A fitted model's guesses for materials that may not exist (not simulated directly).

| Crystal | Functional | Remark | Electron barrier [eV] |
|---|---|---|---|
| P41212 Ti5Si4(001) on Pnma SrSnO3(101), fit 2 | ML-r²SCAN+rVV10 with HSE06 band edges | this method failed a lab check | -0.09 |
| Im-3m W(100) on Fm-3m BaO(100) | ML-r²SCAN+rVV10 with HSE06 band edges | this method failed a lab check | 0.04 |
| AuSn (0001) on MgF₂ (110) | ML-r²SCAN+rVV10 with HSE06 band edges | this method failed a lab check | 2.68 |
| Zr₃O (0001) on Cu₂ZnGeSe₄ (001) | ML-r²SCAN+rVV10 with HSE06 band edges | this method failed a lab check | 0.34 |